{"compound": "Ba2Al2Zn7Co2(1 0 0) surface", "space_group": "Ama2, #40", "method": "ML-RPBE", "adsorption energy of CO by RPBE [eV]": -1.16}
{"compound": "Nb2Pt3(1 1 0) surface", "space_group": "Immm, #71", "method": "ML-RPBE", "adsorption energy of S by RPBE [eV]": -2.42}